Formula  Functional  Remark  Young's modulus of elasticity [GPa]
amorphous Zr54Co30P16 oxide  ML-r2SCAN+rVV10  a learned potential made the glass  105
amorphous In70W23Fe7 oxide  ML-r2SCAN+rVV10  a learned potential made the glass  87
amorphous Ti43Te34Pb23 oxide  ML-r2SCAN+rVV10  a learned potential made the glass  55
cobalt-iron-boron-phosphorus amorphous alloy (47 at.% Co, 19 at.% Fe, 20 at.% B and 14 at.% P)  ML-r2SCAN meta-GGA  a learned potential made the glass; the modulus is about 15% above a fully relaxed glass's  183